Output of a DFT surrogate for possibly hypothetical materials.

At the ML-r²SCAN level, AlMnZn2 (Fm-3m) shows a bulk elastic modulus of 99 GPa.

According to ML-r²SCAN, intermetallic La7Rh4Pt (Cm, no. 8) has a bulk elastic modulus of 54 GPa.